Machine-learning estimates, not calculations

Ta4AlC3(0001) [P63/mmc]/MoSi2(110) [I4/mmm] interface / estimated r2SCAN+rVV10 / work of separation 4.9 J/m²